{"formula": "CHfMgZr₂(001)", "sg": "#123", "xc": "ML-r²SCAN", "electron work function [eV]": 3.5}
{"formula": "Co₂HfW₃Y₆Zn(100)", "sg": "#71", "xc": "ML-PBEsol", "electron work function [eV]": 3.3}